- Hf$_{3}$ON$_{2}$ (C2/m, No. 12): ML-DFT (PBEsol) enthalpy of formation -2.07 eV/atom
- (100)-oriented NaHGe$_{2}$O$_{5}$ surface (Pnma, No. 62), from the bulk band edges: ML-r2SCAN meta-GGA ionisation energy 7.26 eV
- R-3 Mo3Te4(10-11) on I4/mcm Fe2B(001): ML-r2SCAN+rVV10 (remark: this method failed a lab check) interface separation energy 1.71 J/m2
- I$_{2}$SeS (P$\bar{4}$m2, No. 115): ML-r2SCAN meta-GGA high-frequency dielectric constant 8.8
- CaYAlO$_{4}$ (CALYO) (I4mm, No. 107), (110) surface plane: an ML model of the study of adsorption in HSE06 (starting from r2SCAN's structures) fluorine adsorption energy calculated with the HSE06 hybrid functional 0.03 eV
- film of α-Th(100) on cubic K₂PtCl₆(100): ML-r2SCAN+rVV10 (remark: this method failed a lab check) interface separation energy 1.18 J/m2
- Hg0.0625Zn0.9375Te/Hg0.625Cd0.375S on ZnTe(001): ML-HSE06 with spin–orbit coupling (remark: this method failed a lab check) VBO (first layer relative to the second layer) 0.68 eV
- Y3Hf3Co18Si13C2 (Amm2): ML-r2SCAN meta-GGA intrinsic resistivity at 300 K 63 uOhm cm
- La$_{3}$ScO$_{6}$ (Ia$\bar{3}$, No. 206): ML-r2SCAN meta-GGA (remark: without LO-TO splitting) maximum zone-center phonon frequency (no LO-TO splitting) 561 cm⁻¹
- ordered In$_{0.25}$Ga$_{0.75}$P (Cm, No. 8): ML-r2SCANh (remark: without LO-TO splitting) maximum zone-center phonon frequency (no LO-TO splitting) 387 cm⁻¹
- ZrTi$_{3}$In$_{2}$N$_{2}$ (P3m1, No. 156): ML-r2SCAN meta-GGA predicted band gap 0.00 eV
- Y3RhAl3Sn2 (P-62m): ML-r2SCAN+rVV10 modulus of rigidity (G) 60 GPa
- Ti$_{8}$CuSi$_{4}$Rh$_{4}$O (C2/m, No. 12): ML-r2SCAN meta-GGA modulus of rigidity (G) 85 GPa
- InTe$_{5}$ (Cm, No. 8): ML-r2SCAN, from the Fermi surface mean plasma frequency 4.65 eV
- Zr$_{2}$SiO$_{6}$ (P4$_{2}$/mnm, No. 136): ML-r2SCAN+rVV10 (remark: without LO-TO splitting) maximum zone-center phonon frequency (no LO-TO splitting) 825 cm⁻¹
- K$_{2}$Zr$_{6}$Mn$_{6}$Fe$_{5}$Co$_{5}$ (P$\bar{3}$m1, No. 164): ML-r2SCAN meta-GGA plasma energy 2.05 eV